Formula & Space group & System & Method & Remark & Result \\
\hline
TiSn₃O₈ & #4 & Mg at an interstitial site (Mgᵢ), at the chemical potential limit most favorable to the defect & ML-r2SCAN with HSE06 band edges & further charges may be stable & formation energy for E_F in the middle of the band gap -0.2 eV \\
BaSe (112̄4) surface & #194 & from the bulk band edges & ML-r2SCAN meta-GGA & - & ionization potential 4.3 eV \\
amorphous Si50Ta50 oxynitride with 39% N & - & - & an ML model of a learned potential & - & density ρ 5.4 g/cm^3 \\
Na3Sc2(PO4)3 & Cc & - & ML-r2SCAN meta-GGA & - & electron effective mass 11 m₀ \\
Mn₈Pt₁₃P₈ & #119 & - & ML-r2SCAN meta-GGA & - & compression modulus 167 GPa \\
amorphous Ga11As7Se59S23 & - & - & ML-r2SCAN+D3 & a learned potential made the glass & predicted bandgap without tail states 1.4 eV \\
ZnMnIn₄S₈ & #8 & - & ML-r2SCAN+rVV10 & - & E_f -0.8 eV atom⁻¹ \\
melilite-type Ba₂ZnGe₂O₇ & - & Al on the Zn site (Al(Zn)), at the chemical potential limit most favorable to the defect & ML-r2SCAN with HSE06 band edges & further charges may be stable & formation energy for E_F in the middle of the band gap -0.9 eV \\
MgS₀.₁₂₅Se₀.₀₆₂₅Te₀.₈₁₂₅/Zn₀.₃₁₂₅Mg₀.₆₈₇₅Te heterostructure, pseudomorphic on CdTe(001) & - & - & ML-HSE06 + spin-orbit coupling & this method failed a lab check & electron barrier from MgS₀.₁₂₅Se₀.₀₆₂₅Te₀.₈₁₂₅ into Zn₀.₃₁₂₅Mg₀.₆₈₇₅Te 0.0 eV \\
AgNiAlF₆ & #163 & - & ML-r2SCAN+U & - & electron effective mass 0.6 m₀ \\
antimony in silver at 400 K & - & - & ML-r2SCAN meta-GGA & - & free energy of solute segregation to grain boundaries -0.2 eV \\
AlAg35 & P-6m2 & - & ML-DFT-LDA & - & predicted energy gap 0.0 eV \\
Bi & #166 & dilute Al solute & ML-r2SCAN+rVV10 & - & dissolution energy from the elemental solute 0.8 eV \\
NaGa(CO₃)₂ & #148 & - & ML-r2SCAN meta-GGA & - & E_f -1.8 eV atom⁻¹ \\
Ca₂₃BiFe₄O₃₂ & #38 & - & ML-HSE06 hybrid DFT & - & predicted energy gap 1.2 eV \\
Sr₃Te₇IrPb & #47 & - & ML-HSEsol & without LO-TO splitting & ω_max(Γ) 192 cm^-1 \\